Rough figures, taken from calculations and perturbed at random.

Within approximate PBE0, the binding energy for Zr<sub>Ga</sub><sup>+</sup> + V<sub>O</sub><sup>0</sup> → (Zr<sub>Ga</sub>-V<sub>O</sub>)<sup>+</sup> (positive means attraction) for a pair made of an O monovacancy and Zr on the Ga site in beta-Ga<sub>2</sub>O<sub>3</sub> comes to -0.63 eV.
The approximate HSE06 value of the energy at the substitutional site in the second Ge atomic layer relative to the main interface site for the Ge/Si(001) heterostructure with an interfacial Ge or Si atom replaced by In (1.69 × 10¹⁴ atoms per square centimeter) is about 0.0 eV.
Approximate r²SCAN puts the upper bound to the energy barrier for migration in three dimensions for Au migration by the interstitial mechanism in Ga2O3 (C2/m, β-phase, charge +1) at about 2.8 eV.
Note on a pair made of a Sn monovacancy and K on the Sn site in alpha-SnO: binding energy for neutral pair from neutral constituents (positive means attraction) with approximate HSE06 is -0.27 eV.
What does approximate HSE06 give for the transition level ε(-/0) measured down from the CBM of Al on Si's site next to B on Si's site in β-Si3N4 (P63/m)? about 4.21 eV.
